crystal & symmetry & functional & remark & result \\
\hline
Os(0001) on PbO(001) (litharge structure) & - & ML-r²SCAN+rVV10 & this method failed a lab check & interfacial work of separation 1.07 J/m2 \\
amorphous indium-silicon-sulfur (15 at.% In, 20 at.% Si and 65 at.% S) & - & ML-r²SCAN+rVV10 & a learned potential made the glass & formation energy E_f -0.63 eV per atom \\
Sn4GeS5 & I4 & ML-r²SCAN & - & static dielectric constant κ 146 \\
PtSi contact to 6H-SiC(0001̄) & - & ML-r²SCAN with HSE06 band edges & this method failed a lab check & φ_Bn 1.24 eV \\